{"formula": "Ba₂InFeSe₅", "sg": "Pnma", "case": "point defect V_Se×, Se-rich", "xc": "ML-r2SCAN+rVV10", "change in total magnetic moment [μ_B]": 0.01}